Neural-network predictions for possibly hypothetical materials (not simulated directly):

Compound & Space group & System & Method & Specific surface energy [J/m^2] \\
\hline
HfIn2HgN4 & I-42m & (101)-oriented surface & ML-r2SCAN & 1.60 \\
Ba5Pt2In & I4/mcm & (112) surface & ML-r2SCAN & 0.43 \\
SnPa & P-6m2 & (21-31)-oriented surface & ML-r2SCAN & 1.13 \\
GeS2 & I-4 & (112) surface & ML-r2SCAN & 0.44 \\
Ir4Sr3Ge13 & C2/m & (130)-oriented surface & ML-r2SCAN & 0.99 \\
ZrGd2PbO7 & Imma & (011)-oriented surface & ML-r2SCAN & 1.10 \\
Al11Co4 & P-1 & (111)-oriented surface & ML-r2SCAN & 1.63 \\
Al2Y & P6/mmm & (11-22)-oriented surface & ML-r2SCAN & 1.32 \\
PbBaSi3O9 & P-6c2 & (10-11)-oriented surface & ML-r2SCAN+rVV10 & 1.41 \\
TlSbAu2As8Te6 & R3 & (10-17)-oriented surface & ML-r2SCAN+rVV10 & 0.33 \\
TiZr & Pm-3m & (100)-oriented surface & ML-r2SCAN & 1.63 \\
NaCaBr3 & Cmcm & (131)-oriented surface & ML-r2SCAN+rVV10 & 0.34 \\
Au12Rh2Pt9Ru & Pmma & (100)-oriented surface & ML-r2SCAN & 1.33 \\
SnRhPd2 & P4/mmm & (113)-oriented surface & ML-r2SCAN & 1.49 \\
Ga2Co2ZrW3 & Pn-3m & (111)-oriented surface & ML-r2SCAN & 2.46 \\
Nb2Cu2O7 & C2/m & (010)-oriented surface & ML-r2SCAN & 0.66 \\
NiCa2Ge2 & C2/m & (010)-oriented surface & ML-r2SCAN & 1.09 \\
Mg2ICl3 & P-3m1 & (10-11) surface & ML-r2SCAN+rVV10 & 0.28 \\
RbSH & I4/m & (111)-oriented surface & ML-r2SCAN+rVV10 & 0.27 \\
Ta2Zr5La3S2 & Ccce & (110)-oriented surface & ML-r2SCAN+rVV10 & 1.48 \\
PrIrH6 & R-3m & (11-20) surface & ML-r2SCAN & 0.44 \\
WY2N4 & I4/mmm & (101)-oriented surface & ML-r2SCAN & 1.19 \\
GeO(SnO4)·H2O & P2_12_12_1 & (101)-oriented surface & ML-r2SCAN & 0.83 \\
Mg2GaHf & Fm-3m & (111)-oriented surface & ML-r2SCAN & 0.98 \\